Estimates from a network trained on simulations:

At the ML-r2SCAN+rVV10 with HSE06 band edges level, a film of Cu(111) on LaInO3(100) shows an n-SBH of 1.58 eV.
According to ML-r²SCAN, a neutral vacancy on the Ga sublattice (V(Ga)) in Zr3MnGa8 (P3m1) (Ga-rich) has a formation enthalpy of 0.60 eV.